Output of a DFT surrogate for real and hypothetical materials.

Task: estimate the ML-DFT-r2SCAN result for MgZr2Rh (P4mm).
Answer: ΔH$_{f}$ -0.40 eV/atom

Task: estimate the ML-DFT-r2SCAN result for Al$_{4}$CaN$_{7}$Y$_{9}$ (#44).
Answer: ΔH$_{f}$ -1.40 eV/atom

Q: What does ML-DFT-r2SCAN give for Cd2GeTe3 (R3m)?
A: The ΔH$_{f}$ is -0.30 eV/atom.

Task: estimate the ML-DFT-r2SCAN result for V12Ir3In (Pmmm).
Answer: ΔH$_{f}$ -0.38 eV/atom